Learned estimates of DFT results (not first-principles results):

With ML-r²SCAN+rVV10, we obtain for Br10 I10 Mo2 Ta3 in #71 a hole mass of 8.2 m_e.

With ML-r²SCAN+rVV10, we obtain for melt-quenched amorphous Al₁₉.₅Si₁₆.₃B₄O₄₄.₅N₁₅.₆ (remark: a learned potential made the glass) a formation energy of -2.48 eV/atom.

With ML-r2SCAN meta-GGA, we obtain for SrIrZnSn2 in P-4m2 a shear modulus of 22.7 GPa.

With ML-r²SCAN+rVV10, we obtain for a neutral Se vacancy in Ba2YAg5Se6 in C2/m (Se-rich) a formation energy of 2.16 eV.

With an ML model of a dielectric-dependent hybrid+SOC, we obtain for the β-Al₁.₂₅In₀.₂₅Ga₀.₅O₃/β-Ga₁.₂₅Al₀.₇₅O₃ interface grown on β-Al₁.₅Ga₀.₅O₃(010) (remark: this method failed a lab check) a hole barrier from the first layer into the second of -0.13 eV.

Calculations on Dy2 O31 Si7 Th7 in #4 with ML-r2SCAN meta-GGA yield a hole mass of 7.9 m_e.

Calculations on the (1 1 2) facet of As1 Ge2 Nb5 in #140 with ML-r2SCAN meta-GGA yield a surface energy of 1.88 J/m².

With ML-r2SCAN meta-GGA, we obtain for the (001) surface of Ag4MgSi2Mn6 in C2 a surface energy of 1.11 J/m².

Calculations on Ba3Al2BiSeO9 in P4/mmm with ML-r2SCAN meta-GGA yield a predicted band gap of 0.00 eV.

Calculations on melt-quenched amorphous Ba₃₅.₃Zr₁₂.₄O₃₆.₆N₁₅.₇ with ML-r²SCAN+rVV10 (remark: a learned potential made the glass) yield a Young's modulus of 45.0 GPa.

Calculations on the point defect C_Sb in alpha-Mg₃Sb₂ with ML-HSE06 hybrid DFT (remark: further charges may be stable) yield a transition level above valence band (0/-1) of 0.00 eV.

Calculations on the (31-42) surface of GeSbTe3 in R-3 (from the bulk band edges) with ML-HSE06 hybrid DFT yield an ionization energy of 4.84 eV.

Calculations on the (051) surface of Y2ScRhGa3Sn2 in Amm2 with ML-r2SCAN meta-GGA yield a surface energy of 1.08 J/m².

With ML-HSE06+SOC, we obtain for In0.8125Ga0.1875As/MgSe on GaSb(001) (remark: this method failed a lab check) a hole barrier from the first layer into the second of 1.69 eV.

With ML-r²SCAN+rVV10, we obtain for the (1 1 0) facet of Cl6 Fr2 Tl1 Y1 in #225 an ionization energy of 6.69 eV.

With ML-r²SCAN+U, we obtain for the (2 0 3) facet of Mg1 Ni1 O2 in #131 a surface energy of 1.44 J/m².